Neural-network predictions for known or invented materials (not calculations).

ML-r²SCAN run on Zr3CH2 (space group I4/mmm) finished: rigidity modulus = 66 GPa
ML-r²SCAN run on Zr2WCo3 (space group R-3m) finished: rigidity modulus = 71 GPa
ML-r²SCAN run on TiMo3C3 (space group Pm-3m) finished: rigidity modulus = 193 GPa
ML-r²SCAN+rVV10 run on RaSrGeSe4 (space group P21/m) finished: rigidity modulus = 14.0 GPa
ML-r²SCAN run on K7TaO6 (space group P2_13) finished: rigidity modulus = 12.9 GPa
ML-r²SCAN run on Si11B3As4P (space group Pmm2) finished: rigidity modulus = 74 GPa
ML-r²SCAN+rVV10 run on Ba2MgIn2P4 (space group C2/m) finished: rigidity modulus = 26.1 GPa
ML-r²SCAN run on Ca9Hf2Ta4O23 (space group P-3c1) finished: rigidity modulus = 68 GPa